formula  space group  functional  ε″(633 nm)
Ca5 Ga1 Mg4  P4/mmm  ML-DFT-r2SCAN  10.5
Au4 Cu1 Ge1  F-43m  ML-DFT-r2SCAN  18.9
Ba2 Cu1 P2 Pd1  P-6m2  ML-DFT-r2SCAN  7.9
Mg1 Mn2 Ti1  P4/mmm  ML-DFT-r2SCAN  19.3
C1 Cu2 La2  Fmm2  ML-DFT-r2SCAN  15.2
La1 Se4 Y8  I4/m  ML-r2SCAN+rVV10  12.7
Au5 In8 Rh2 Sn5  C2/m  ML-DFT-r2SCAN  23.4
Au8 Pd1 Sc2  Immm  ML-DFT-r2SCAN  17.3